A fitted model's guesses:

- La2YB3N6 [P-1]: ML-r2SCAN+rVV10 electron band mass 1.22 m_0
- ZnSc4Hf(AsO4)6 [Imm2]: ML-r2SCAN electron band mass 0.62 m_0
- Ag2Zn(SBa4)2·4H2O [P21/c]: ML-r2SCAN electron band mass 1.23 m_0
- BaPdNb2O8 [P-3]: ML-r2SCAN electron band mass 6.9 m_0
- dicalcium stannide (Ca2Sn) [Fm-3m]: ML-r2SCAN electron band mass 0.48 m_0
- CsCeSe2 [P63/mmc]: ML-r2SCAN electron band mass 10.1 m_0
- AgCdF4 [I4/mcm]: ML-r2SCAN electron band mass 19.4 m_0
- Mg2HgCdS4 [I-42m]: ML-r2SCAN, without spin-orbit coupling, over all directions electron band mass 0.234 m_0